In place of calculations or measurements, all entries below give a machine-learned model's estimate of what the named method would yield. Some random noise has been added.

The surrogate HSE value of the association energy (neutral defects, energy released on pairing) for an arsenic–molybdenum defect pair (As_B–Moᵢ) in zinc-blende boron nitride is 1.1 eV.
Evaluating the segregation energy (final minus initial energy as the dopant leaves the semiconductor interior for the best interface site) for an interface between Sr and Ge (111) containing tellurium on the Ge sublattice (remark: an idealized interface) with surrogate r²SCAN gives about -1.7 eV.
Next is a monovacancy with two P and two Mg substituted in its first shell in germanium, where surrogate HSE puts the total binding energy (energy released on assembling the neutral cluster from isolated neutral defects) at about 5.6 eV.
With the surrogate HSE functional, the binding energy (positive if they attract) (between neutral defects) for a W–Na defect pair (W_{i}–Na_{Ge}) in zincblende Si0.5Ge0.5 (modeled as an ordered alloy) works out to 2.17 eV.
The surrogate HSE number for the binding energy (positive if they attract) (between neutral defects) of a substitutional silver dopant complexed with a substitutional fluorine dopant in germanium (Ge) is about 2.0 eV.
This section concerns Ce (111) in contact with PtCoO2 (11-20) across an interface containing 12.7 atoms/nm² of carbon (remark: not checked against measurements), whose relaxed separation work in surrogate r²SCAN is 1.8 J m⁻².
The association energy for neutral pair from neutral constituents (positive if bound) obtained with surrogate HSE for the (Zrᵢ + Y_Sc) complex in cubic scandium sesquioxide (Ia3̄) is 0.8 eV.
The surrogate r²SCAN segregation energy (negative when the best interface site is more stable than a site inside the semiconductor) for the Na/Ge (111) heterointerface hosting interstitial ruthenium (remark: an idealized interface) is about -1.6 eV.
For the In/Si (111) heterointerface hosting the titanium interstitial (remark: an idealized interface), the segregation energy (minimum dopant energy over interface sites minus its energy within the semiconductor) expected from surrogate r²SCAN is about -0.4 eV.
The surrogate r²SCAN value of the interfacial dopant segregation energy for one fluorine atom in an interstitial position at the Si (001) face beneath a layer of a-Ga0.7La0.3O1.5 (remark: an idealized interface; a learned potential made the glass) is -1.4 eV.
Result for silicon containing one niobium atom in an interstitial position attached to a complex of one vacancy and four B on adjoining lattice sites (remark: all defects neutral), surrogate HSE level, interstitial-to-cluster binding energy: 4.1 eV.
With surrogate r2SCAN+rVV10, the relaxed separation work for NiAl (110) deposited over oxygen impurities at 8.8e14 cm⁻² on SrO-terminated SrTiO3 (001) (remark: this method failed a lab check: a work of adhesion's change between two substrates) is 2.32 J m⁻².
Within surrogate HSE, the incremental interstitial binding energy for a single boron interstitial bound to a monovacancy with two As substituted in its first shell in Ge (remark: all defects neutral) comes to 4.5 eV.
Applied to the Cl_S substitutional defect directly beside the chlorine-on-S substitution in MoS2 monolayer, surrogate HSE gives the pair stabilization energy (energy saved by combining two neutral defects into a neutral complex) as 0.8 eV.
With exchange and correlation described by surrogate r²SCAN, the relaxed separation energy per unit area for the RuAl (110)/Mo2C (111) interface with hydrogen at a dose of 4.8e14 cm^-2 (remark: not checked against measurements) is 2.5 J m⁻².
For the relaxed work of separation of V (110) on LaInO3 (100) with hydrogen at an areal density of 7.4 nm^-2 trapped beneath the film (remark: this method failed a lab check: a work of adhesion's change between two substrates), surrogate r2SCAN+rVV10 yields 2.6 J m⁻².
